README: all listed values are machine-learned estimates of what the stated method would give and should not be cited as calculations or measurements. Some random noise has been added.

In ML-r2SCAN+rVV10, the relaxed separation energy per unit area associated with the Cu(111)/Ti-ended Ti5Si3(10-11) (Mn5Si3 structure) junction incorporating 0.57 ML of N (remark: this method has passed no lab check, and failed one on pairs that react) is 1.9 J/m².
ML-r2SCAN+rVV10 puts the interfacial work of separation (both surfaces relaxed, impurity retained by the one that binds it more strongly) for an interface holding 1.0e15 S atoms per square centimetre between Ta(110) and HfO2(-111) (baddeleyite structure) (remark: this method failed a lab check: a work of adhesion's change between two substrates) at about 0.3 J/m2.
For NiAl(110) deposited over an amount of Ti equivalent to 0.44 ML on K-ended KMgF3(001) (cubic perovskite structure) (remark: this method failed a lab check: a work of adhesion's change between two substrates), the ML-r2SCAN+rVV10 interfacial work of separation (both surfaces relaxed, impurity retained by the one that binds it more strongly) is about 0.8 J/m2.
System: Sn(100) on Ti-ended Mn5Si3-type Ti5Si3(0001) with 3.5e14 atoms/cm² of F where the two meet (remark: not checked against measurements); functional: ML-r2SCAN; relaxed work of separation (cost per unit area of detaching the film, with the impurity on the more favourable face): 1.15 J/m2.
ML-r2SCAN impurity-modified work of separation for C40-type NbSi2(0001) covered first with F at a dose of 1.0e15 cm^-2 and then with In(101) (remark: not checked against measurements): 0.7 J/m².
Modelling TiAl(101) on orthorhombic perovskite-type CaZrO3(001) with 8.7 atoms of B per square nanometre trapped beneath the film (remark: this method failed a lab check: a work of adhesion's change between two substrates) with ML-r2SCAN+rVV10, one finds that the work of separation is 2.1 J/m².
The ML-HSE06 result for the binding energy (drop in energy from two distant neutral defects to one neutral pair) of the Zn-on-Ga substitution directly beside the Mg_Ga substitutional defect in zinc-blende GaP is 0.52 eV.
What does ML-r2SCAN give for the interface segregation energy (lowest-energy interface site minus semiconductor bulk site) of a single B atom replacing Si located at the Si(001)/Co (hcp) boundary (remark: an idealized interface)? -1.4 eV.
With exchange and correlation described by ML-r2SCAN, the interfacial dopant segregation energy for the Ru/Si(110) interface with one Mn atom in an interstitial position (remark: an idealized interface) is -3.2 eV.
